Machine-learning estimates:

When ordered ZnI2.5Cl0.5 [No. 15] is calculated with ML-rev-vdW-DF2, the formation energy is -0.48 eV/atom.

We ran ML-r²SCAN+rVV10 with HSE06 band edges on R-3m Ba3Nb2O8(01-15) on Fm-3m SnTe(100) and found that its valence offset (film less substrate) is -4.07 eV.

We ran ML-r²SCAN+rVV10 with HSE06 band edges on the CeO2(110)–CuAu(101) interface and found that its electron barrier is 1.07 eV.

We ran ML-r²SCAN+rVV10 on Sc4TeI8O [No. 11] and found that its mean electron effective mass is 2.37 m_e.

When Sc2W2C3 [No. 12] is calculated with ML-r2SCAN, the estimated band gap is 0.00 eV.

We ran ML-HSE06 + SOC on Hg0.5625Zn0.4375Se/ZnSe0.1875Te0.8125 on GaSb(110) (remark: this method failed a lab check) and found that its electron barrier from the first layer into the second is 1.54 eV.

We ran ML-r²SCAN+rVV10 on Pnma Cr3C(001) on P63/mmc Sc2O2S(0001) (remark: this method failed a lab check) and found that its work of separation is 2.28 J/m².

When LiSrInH6 [R3] is calculated with ML-r2SCAN, the shear modulus is 19.3 GPa.